Values estimated by a neural network.

With ML-r²SCAN+rVV10, we obtain for a-Nb$_{0.6}$Hf$_{0.3}$La$_{0.1}$O$_{2.25}$ (remark: a learned potential made the glass) a mass density (ρ) of 5.87 g cm⁻³.